Ge1 Na2 Se4 Sr1 (room temperature) — ML-estimated band gap E_g: 2.75 eV

LiMgP0.94V0.06O4 (room temperature) — ML-estimated band gap E_g: 5.42 eV

Bi4Ge0.95Sn0.05Te7 [P-3m1] (room temperature) — ML-estimated band gap E_g: 0.04 eV

Br6 Pd1 Tl2 (room temperature) — ML-estimated band gap E_g: 1.38 eV

Cu2ZnSn0.92Mg0.08Se4 (room temperature) — ML-estimated band gap E_g: 2.13 eV

B1 Na1 Se2 (room temperature) — ML-estimated band gap E_g: 3.11 eV

CaHoO2I0.85Cl0.15 (room temperature) — ML-estimated band gap E_g: 5.01 eV

ferric selenide (Fe2Se3) (room temperature) — ML-estimated band gap E_g: 0.53 eV